Neural-network predictions for possibly hypothetical materials (not calculations).

With ML-r2SCAN+rVV10, we obtain for a Mg3Sb2(01-11)/cubic PbTiO3(100) stack (remark: this method failed a lab check) a W_sep of 1.3 J/m².
Calculations on a TiN(100)/Cu(100) stack with ML-r2SCAN+rVV10 (remark: this method failed a lab check) yield a W_sep of 1.8 J/m².
With ML-r2SCAN+rVV10, we obtain for a monoclinic Ga2O3(100)/HfO2(011) (Pbca) stack (remark: this method failed a lab check) a W_sep of 1.3 J/m².
With ML-r2SCAN+rVV10, we obtain for a Li(100)/YCuS2(001) stack (remark: this method failed a lab check) a W_sep of 1.0 J/m².
With ML-r2SCAN+rVV10, we obtain for a ZrAl3(001)/cubic CdSe(110) stack (remark: this method failed a lab check) a W_sep of 1.3 J/m².
Calculations on a TiS3(001)/CuAlS2(110) stack with ML-r2SCAN+rVV10 (remark: this method failed a lab check) yield a W_sep of 0.3 J/m².
With ML-r2SCAN+rVV10, we obtain for a BaSe3(001)/ScAl3N4(010) [wurtzite (11-20)] stack (remark: this method failed a lab check) a W_sep of 0.9 J/m².
Calculations on a BaZrN2(001)/GdScO3(110) stack with ML-r2SCAN+rVV10 (remark: this method failed a lab check) yield a W_sep of 1.4 J/m².
Calculations on a ZnSe(111)B/KMgF3(100) stack with ML-r2SCAN+rVV10 (remark: this method failed a lab check) yield a W_sep of 0.7 J/m².
With ML-r2SCAN+rVV10, we obtain for an AuSn4(010)/CuGaSe2(101) stack (remark: this method failed a lab check) a W_sep of 0.7 J/m².
Calculations on a Sr3Sn2O7(100)/Ca3PN(110) stack with ML-r2SCAN+rVV10 (remark: this method failed a lab check) yield a W_sep of 1.1 J/m².
With ML-r2SCAN+rVV10, we obtain for a HfS3(001)/ZrOS(100) stack (remark: this method failed a lab check) a W_sep of 0.6 J/m².
Calculations on a CaMoO4(001)/Bi4Ge3O12(100) stack with ML-r2SCAN+rVV10 (remark: this method failed a lab check) yield a W_sep of 0.8 J/m².
Calculations on I-4 InPS4(100) on Fm-3m SrS(100) with ML-r2SCAN+rVV10 (remark: this method failed a lab check) yield a W_sep of 0.2 J/m².
Calculations on a ScSe(100)/SrGa2Te4(010) stack with ML-r2SCAN+rVV10 (remark: this method failed a lab check) yield a W_sep of 0.5 J/m².
Calculations on a RuSe2(100)/KYS2(10-14) stack with ML-r2SCAN+rVV10 (remark: this method failed a lab check) yield a W_sep of 0.7 J/m².
Calculations on a CuAu3(100)/Ba2OTe(001) stack with ML-r2SCAN+rVV10 (remark: this method failed a lab check) yield a W_sep of 1.0 J/m².
With ML-r2SCAN+rVV10, we obtain for an Au(111)/CaNb2O4(010) stack (remark: this method failed a lab check) a W_sep of 1.4 J/m².
Calculations on a Sb2S3(100)/Ca3SiO(100) stack with ML-r2SCAN+rVV10 (remark: this method failed a lab check) yield a W_sep of 1.3 J/m².
With ML-r2SCAN+rVV10, we obtain for a ferroelectric orthorhombic ZrO2(100)/BaMg2P2(0001) stack (remark: this method failed a lab check) a W_sep of 1.1 J/m².
Calculations on I4/m Zr5Te4(100) on I-4 Cu2ZnSnS4(100) with ML-r2SCAN+rVV10 (remark: this method failed a lab check) yield a W_sep of 1.0 J/m².
With ML-r2SCAN+rVV10, we obtain for a Mo(110)/MgTa2O6(101) stack (remark: this method failed a lab check) a W_sep of 1.7 J/m².
With ML-r2SCAN+rVV10, we obtain for a SiO2(001) (P41212)/RbSmO2(10-14) stack (remark: this method failed a lab check) a W_sep of 1.8 J/m².
With ML-r2SCAN+rVV10, we obtain for a HfSiO4(100)/trigonal La2O3(0001) stack, fit 3 (remark: this method failed a lab check) a W_sep of 1.8 J/m².